Estimates for ideal, clean interfaces

| compound | theory | remark | W_sep [J/m²] |
|---|---|---|---|
| P63/mmc Cr2AlC(0001) on I41/a BaWO4(101) | estimated r2SCAN+rVV10 | this method failed a lab check: work of separation | 0.68 |
| I4/mcm Ni2B(101) on Pnma ZrPtGe(100) | estimated r2SCAN+rVV10 | - | 4.41 |
| anti-ThCr2Si2-type Gd₂BiO₂(101)/tetragonal BaSe₃(001) | estimated r2SCAN+rVV10 | this method failed a lab check: work of separation | 1.22 |
| I4/m Hf5Te4(110) on R-3m NaInS2(10-14) | estimated r2SCAN+rVV10 | this method failed a lab check: work of separation | 0.95 |
| Ga₂O₃(0001) (corundum type)–Ba(110) interface | estimated r2SCAN+rVV10 | this method failed a lab check: a work of adhesion's change between two substrates | 2.21 |
| bcc W(110)/monoclinic PbTi₃O₇(100) | estimated r2SCAN+rVV10 | this method failed a lab check: work of separation | 1.02 |
| orthorhombic Ag₃Sn(001)/orthorhombic AlO₂H(100) | estimated r2SCAN+rVV10 | this method failed a lab check: work of separation | 0.31 |
| rhombohedral RbLaSe₂(0001)/monoclinic In₂Ge₂O₇(010) | estimated r2SCAN+rVV10 | - | 0.59 |
| orthorhombic Hf₃AlN(010)/pyrite-type PdSb₂(110) | estimated r2SCAN+rVV10 | - | 3.78 |
| hexagonal Sr(101̄0)/hexagonal Ru(0001) | estimated r2SCAN+rVV10 | - | 2.44 |
| P-3m1 SrZn2As2(0001) on I-42d SiO2(110) | estimated r2SCAN+rVV10 | - | 1.05 |
| CrB-type NiB(010)/chalcopyrite AgAlTe₂(101) | estimated r2SCAN+rVV10 | this method failed a lab check: work of separation | 1.14 |
| tetragonal Ba₂Nb₅O₉(001)/hexagonal YGa₂(101̄1) | estimated r2SCAN+rVV10 | - | 1.48 |
| orthorhombic PdSe₂(001)/orthorhombic Al₄CO₄(010) | estimated r2SCAN+rVV10 | - | 0.27 |
| orthorhombic Sr₂Ta₂O₇(010)/cubic ZnAl₂O₄(110) | estimated r2SCAN+rVV10 | - | 1.22 |
| hexagonal Zn(0001)/rhombohedral RbHoS₂(101̄4) | estimated r2SCAN+rVV10 | this method failed a lab check: work of separation | 0.67 |